YIn$_4$N$_5$ [No. 186], native N interstitial by ML-HSE06 (remark: further charges may be stable) -> transition level above valence band (0/-1) 1.44 eV
Cs$_3$InCl$_6$ [No. 14] by ML-r²SCAN+rVV10 -> bulk modulus 18.0 GPa